Machine-learning estimates, not calculations

* polar orthorhombic HfO2, Cu in place of one Hf atom beside As substituting for O: ML-HSE06 (remark: shallow levels aren't counted) transition level above valence band (0/-2) 2.95 eV